# Learned estimates of DFT results for possibly hypothetical materials

Ta₃Tl on a-Al₂O₃ | ML-DFT-r2SCAN (remark: a learned potential made the glass; this method failed a lab check) | effective metal work function: 4.0 eV
Al3Pt on amorphous Al2O3 with 2 O/nm² between them | ML-DFT-r2SCAN (remark: a learned potential made the glass; this method failed a lab check) | effective metal work function: 3.7 eV